Neural-network predictions for materials that may not exist

Formula & Space group & Theory & d(log moment)/d(log volume) \\
\hline
Cu$_{3}$AuSn$_{2}$ & P4/mmm & ML-r²SCAN & 1.83 \\